Calculated results with some random noise added

- rutile SnO2, nearest-neighbor pair of substitutional N on the O sublattice and a N_O substitution: approximate HSE06 binding energy (positive if they attract) (N_O(-1) + N_O(-1) → N_O–N_O(-2)) -0.14 eV
- zincite (ZnO), nearest-neighbour configuration of the Cl_O substitutional defect and Cl on the O sublattice: approximate HSE06 binding energy evaluated at the conduction band's bottom -0.94 eV
- wurtzite AlN [P63mc], single H interstitial directly beside the Al monovacancy: approximate HSE06 (remark: v_Al can rearrange into a lower defect) binding energy (positive if they attract) (Fermi level at the conduction band's bottom) -0.19 eV
- diamond cubic Si [Fd-3m], O interstitial paired with Zn substituting for Si at nearest-neighbour distance: approximate HSE06 binding energy evaluated at mid-gap 0.39 eV
- HfSiO4 [I41/amd], first-neighbour pair formed by Si at a site normally held by Hf and one La atom in place of a host Hf atom: approximate HSE06 (remark: the host may rearrange around La_Hf–Si_Hf(+1)) binding energy (attraction positive) for La_Hf(0) + Si_Hf(+1) → La_Hf–Si_Hf(+1) 0.86 eV
- α-quartz SiO2, C on Si's site next to interstitial F: approximate HSE06 (remark: C_Si–F_i(0) can rearrange into a lower defect; C_Si–F_i can rearrange into a lower defect; F_i can rearrange into a lower defect) binding energy associated with C_Si(0) + F_i(0) → C_Si–F_i(0) 1.01 eV
- cubic diamond (C), O_C-S_C pair: approximate HSE06 (remark: O_C–S_C(0) has rearranged away from the named sites) pair binding energy for a Fermi level at mid-gap 4.92 eV
- monoclinic HfO2 [P21/c], Si on Hf's site next to Si on Hf's site: approximate HSE06 (remark: some electrons of Si_Hf–Si_Hf(-4) may be the host's own; Si_Hf–Si_Hf(-4) may not be converged) transition level above valence band (-2/-4) 5.57 eV
- SiGe, ordered as zinc blende (the real alloy is random), P on the Ge sublattice immediately neighbouring the B-on-Ge substitution: approximate HSE06 energy gain upon B_Ge(-1) + P_Ge(+1) → B_Ge–P_Ge(0) 0.82 eV
- zinc-blende GaAs, nearest-neighbor pair of the Ga vacancy and In in place of one Ga atom: approximate HSE06 (remark: In_Ga–v_Ga can rearrange into a lower defect; v_Ga can rearrange into a lower defect) binding energy (positive if they attract) (between neutral defects) -0.31 eV
- germanium, first-neighbour pair formed by Si on the Ge sublattice and In at a site normally held by Ge: approximate HSE06 neutral complex dissociation energy 0.21 eV
- 4H-SiC, Si vacancy paired with the Ti-on-Si substitution at nearest-neighbour distance: approximate HSE06 (remark: Ti_Si–v_Si(+1) can rearrange into a lower defect; Ti_Si–v_Si(0) can rearrange into a lower defect; Ti_Si–v_Si can rearrange into a lower defect) transition level below conduction band (+1/0) 3.07 eV